PbIn6MnB8O24 (space group #148), neutral O vacancy (VO), O-rich growth conditions / ML-DFT (r2SCAN) / defect formation energy: 5.23 eV